Neural-network predictions

- Te0.62Ge0.21Sn0.17 glass: ML-r2SCAN (remark: a learned potential made the glass) static relative permittivity 36.2
- Bi2MnHfS6 (Pmn21), (120) surface, from the bulk band edges: ML-HSE06 VBM depth below vacuum 6.03 eV
- Nb3Au–diamond(100) interface: ML-r2SCAN specific interface energy γi 3.49 J m⁻²
- bismuth(0001)/antimony trioxide (100) (valentinite type): ML-r2SCAN+rVV10 (remark: this method failed a lab check) work of separation W_sep 0.19 J m⁻²
- Ti8AsV15O56 (R3): ML-r2SCAN estimated E_gap 2.49 eV
- tin(100)/monolayer α-In2Se3 (octahedral indium down): ML-r2SCAN+rVV10 with HSE06 band edges (remark: this method failed a lab check) Ec − EF at the interface -0.46 eV
- Na3BAs2 (C2/c): ML-HSE06 clamped-ion dielectric permittivity ε(∞) 5.26
- arsenic trisulfide (P2_1/c), neutral missing S atom, S-rich growth conditions: ML-r2SCAN+rVV10 ΔEf 1.13 eV
- P6_3mc indium nitride (11-20) with a P4_2/mnm tin dioxide (100) overlayer, fit 3: ML-r2SCAN+rVV10 with HSE06 band edges VBO (SnO2 − InN) -1.66 eV
- NpSc2Ge2 (C2/m): ML-r2SCAN E_f -0.74 eV/atom
- amorphous Si47Pd36Ca17 oxide: ML-r2SCAN+rVV10 (remark: a learned potential made the glass) per-atom formation energy -2.37 eV/atom
- Na10H5ClO3 (P-1): ML-r2SCAN+rVV10 bulk elastic modulus 27.6 GPa
- Te0.64Al0.23As0.13 glass: ML-r2SCAN+rVV10 (remark: a learned potential made the glass) per-atom formation energy -0.16 eV/atom
- La0.65Nb0.2Pb0.15Ox glass: ML-r2SCAN+rVV10 (remark: a learned potential made the glass) per-atom formation energy -3.28 eV/atom
- Si0.74B0.12Mg0.1Zn0.04Ox glass: ML-r2SCAN+rVV10 (remark: a learned potential made the glass) density (d) 2.33 g/cc
- Y3GaBi6C4 (P6_3/mcm): ML-r2SCAN, quasi-harmonic to first order r²SCAN orientation-averaged coefficient of linear thermal expansion at room temperature 14.6 ppm/K
- ThCr(OH)4·H2O (P-1): ML-r2SCAN+rVV10 E_f -1.73 eV/atom
- Er2SiO5 (C2/c): ML-r2SCAN (remark: without LO-TO splitting) maximum zone-center phonon frequency (no LO-TO splitting) 1005 cm^-1
- monolayer SnS on TiTe2: ML-r2SCAN+rVV10 with HSE06 band edges (remark: this method failed a lab check) Ec − EF at the interface 1.72 eV
- amorphous Sb49Te26Se25: ML-r2SCAN+rVV10 (remark: a learned potential made the glass) per-atom formation energy -0.04 eV/atom
- Sr5Ca12La5Ge2Au2 (Immm): ML-r2SCAN elastic shear modulus 13.2 GPa
- Sr2TbMoO6 (C2/m): ML-r2SCAN+U hole mass 5.9 mₑ
- Pm-3m strontium titanate (110)/Pm-3m Sr3BiN(110) interface: ML-r2SCAN+rVV10 (remark: this method failed a lab check) work of separation W_sep 0.80 J m⁻²
- (105) Ba2Sr2CoO2S2 surface (I4/mmm), from the bulk band edges: ML-HSE06 VBM depth below vacuum 3.23 eV
- Imm2 Cu2SnTe3(101)/Fm-3m thorium dioxide (111) interface: ML-r2SCAN+rVV10 (remark: this method failed a lab check) work of separation W_sep 0.53 J m⁻²
- Pd2Ga on AlN(000-1): ML-r2SCAN with HSE06 band edges (remark: this method failed a lab check) Ec − EF at the interface 3.65 eV
- cadmium telluride–Ga0.625Al0.375Sb heterointerface on a (001) MgS0.25Te0.75 substrate: ML-HSE06 + spin-orbit coupling (remark: this method failed a lab check) CBO (Al0.375Ga0.625Sb − CdTe) 0.21 eV
- Ca3TlC (Pm-3m): ML-r2SCAN estimated E_gap 0.00 eV
- ErRu2GeC (Cmcm): ML-r2SCAN (remark: 4f levels left out) estimated E_gap 0.00 eV
- YBrF2 (P2_1/m): ML-r2SCAN (remark: without LO-TO splitting) maximum zone-center phonon frequency (no LO-TO splitting) 449 cm^-1
- Rb2GeSe3 (C2/m): ML-r2SCAN+rVV10, without spin-orbit coupling, averaged at 300 K, over all directions average hole effective mass 2.12 mₑ
- Im-3m potassium(100)/Fm-3m triiron silicide (110) interface: ML-r2SCAN+rVV10 (remark: this method failed a lab check) work of separation W_sep 1.02 J m⁻²